Surrogate-model predictions

crystal, theory, remark, separation work [J/m2]
PtSn(10-10)/trigonal La2O3(0001), surrogate r²SCAN+rVV10, this method failed a lab check: work of separation, 0.69